Machine-learning estimates for possibly hypothetical materials:

Crystal, Space group, System, Theory, E_vac − EF [eV]
Hf3TiN5, P21/m, (011) surface, ML-r2SCAN, 3.82